Machine-learning estimates, not calculations

When hexagonal Sm (0001)/tetragonal Mo<sub>2</sub>N (001) is calculated with surrogate r2SCAN+rVV10, the ideal work of separation (W<sub>sep</sub>) is 3.28 J/m2. We ran surrogate r2SCAN+rVV10 on NaCl-type InTe (100)/cubic BAs (100) (remark: this method failed a lab check: work of separation) and found that its ideal work of separation (W<sub>sep</sub>) is 0.88 J/m2. We ran surrogate r2SCAN+rVV10 on Zn (0001)/SrO (110) (remark: this method failed a lab check: a work of adhesion's change between two substrates) and found that its separation work is 1.23 J/m2. We ran surrogate r2SCAN+rVV10 on hexagonal Hf (0001)/orthorhombic CoB (210) and found that its ideal work of separation (W<sub>sep</sub>) is 4.9 J/m2.